Machine-learning estimates, not calculations

F-43m SiC(110) on P42/mnm GeO2(101) | ML-r2SCAN+rVV10 | work of separation (WoS): 3.3 J m⁻²
hexagonal Ru$_{7}$B$_{3}$(11$\bar{2}$0)/hexagonal NbSi$_{2}$(10$\bar{1}$0) interface | ML-r2SCAN+rVV10 | work of separation (WoS): 5.51 J m⁻²